Properties predicted by machine learning for possibly hypothetical materials (not simulated directly).

- Sc<sub>3</sub>Hg<sub>2</sub>Se (space group Immm): ML-r²SCAN+rVV10 elastic stiffness C66 32.5 GPa
- AgRhO<sub>3</sub> (space group Pmma): ML-r²SCAN elastic stiffness C66 47.6 GPa
- AgIrGa<sub>2</sub>Te<sub>2</sub>Se<sub>2</sub> (space group C2): ML-r²SCAN+rVV10 elastic stiffness C66 28.0 GPa
- Eu<sub>2</sub>O<sub>2</sub>Te (space group I4/mmm): ML-r²SCAN elastic stiffness C66 47.2 GPa
- O<sub>5</sub>Ge (space group C2/m): ML-r²SCAN elastic stiffness C66 25.1 GPa
- Y<sub>4</sub>Pt<sub>4</sub>Ga (space group C2/m): ML-r²SCAN elastic stiffness C66 34.5 GPa
- C<sub>10</sub>H<sub>8</sub>ClTi<sub>3</sub>O<sub>2</sub> (space group P-1): ML-r²SCAN+rVV10 elastic stiffness C66 16.3 GPa
- MnB<sub>6</sub>Mo<sub>5</sub>Ru (space group Pm): ML-r²SCAN elastic stiffness C66 204.5 GPa
- YS<sub>5</sub>Ge<sub>3</sub> (space group Pnma): ML-r²SCAN elastic stiffness C66 23.1 GPa
- LiAuTeS<sub>3</sub> (space group P2<sub>1</sub>/m): ML-r²SCAN elastic stiffness C66 14.3 GPa
- Ba<sub>4</sub>Zn<sub>3</sub>Ag (space group P4/mmm): ML-r²SCAN elastic stiffness C66 14.9 GPa
- CsY<sub>4</sub>TaO<sub>9</sub> (space group Pna2<sub>1</sub>): ML-r²SCAN+rVV10 elastic stiffness C66 53.9 GPa
- CuCN2 (space group Cmcm): ML-r²SCAN elastic stiffness C66 11.1 GPa
- Ca<sub>2</sub>Pd<sub>3</sub>AgAs<sub>4</sub> (space group P-4m2): ML-r²SCAN elastic stiffness C66 23.2 GPa
- BiNa<sub>3</sub>S<sub>4</sub> (space group I-42m): ML-r²SCAN elastic stiffness C66 9.5 GPa
- AgMnGaTe<sub>3</sub> (space group Pm): ML-r²SCAN+rVV10 elastic stiffness C66 9.2 GPa